{"formula": "AgBTe2", "sg": "I-42d", "xc": "ML-DFT (r2SCAN)", "static dielectric constant κ": 11.5}
{"formula": "amorphous 66ZrO2–25TiO2–9HfO2 (mol%)", "xc": "ML-r²SCAN+rVV10", "remark": "a learned potential made the glass", "E-modulus [GPa]": 138}
{"formula": "Ga", "sg": "I41/amd", "case": "dilute P solute", "xc": "ML-DFT (r2SCAN)", "ΔH_sol (elemental solute reference) [eV]": 0.57}
{"formula": "Mg6PdSn", "sg": "P4/mmm", "xc": "ML-DFT (r2SCAN)", "shear modulus [GPa]": 25.7}
{"formula": "LiF(110) with a Pb(111) overlayer", "xc": "ML-r²SCAN+rVV10 with HSE06 band edges", "Φ_Bn [eV]": 5.95}
{"formula": "InSi7Ge3P7", "sg": "R3m", "xc": "ML-r²SCANh", "static dielectric constant κ": 11.3}
{"formula": "K7FeBi3Te3Se6", "sg": "Cc", "xc": "ML-r²SCAN+rVV10", "κ_L (avg., isotopically pure, 300 K, r2SCAN-BTE) [W/(m·K)]": 0.41}
{"formula": "amorphous Si26Se74", "xc": "ML-r²SCAN+D3", "remark": "a learned potential made the glass", "E_form [eV/atom]": -0.30}
{"formula": "K2SrCdSiP3", "sg": "Imma", "case": "P antisite on the K site (P_K)", "xc": "ML-r²SCAN+rVV10 with HSE06 band edges", "remark": "further charges may be stable", "(+1/0) defect level above the top of the valence band [eV]": 0.55}
{"formula": "Sc2Sn", "sg": "P4/m", "xc": "ML-DFT (r2SCAN)", "predicted E_g [eV]": 0.00}
{"formula": "amorphous Si65N20H9O6 (mass density 1.530 g cm⁻³)", "xc": "ML-r²SCAN+rVV10", "remark": "a learned potential made the glass", "E_form [eV/atom]": -0.27}
{"formula": "ordered Ba0.75Ca0.25S", "sg": "Cmmm", "case": "(001) facet", "xc": "ML-DFT (r2SCAN)", "ionization potential [eV]": 4.40}
{"formula": "Sc3Mg3Ag2", "sg": "Pmmm", "case": "(101) facet", "xc": "ML-DFT (r2SCAN)", "work function [eV]": 3.40}
{"formula": "HfGe4In3", "sg": "P4/mmm", "xc": "ML-r²SCAN+rVV10", "predicted E_g [eV]": 0.00}
{"formula": "amorphous ZrO2 with a Ti3Pt metal gate", "xc": "ML-DFT (r2SCAN)", "remark": "a learned potential made the glass; this method failed a lab check", "EWF [eV]": 3.78}
{"formula": "tetragonal Ba2ZnN2(001)/tetragonal LaOBr(001) stack", "xc": "ML-r²SCAN+rVV10 with HSE06 band edges", "hole barrier from the film into the substrate [eV]": 4.17}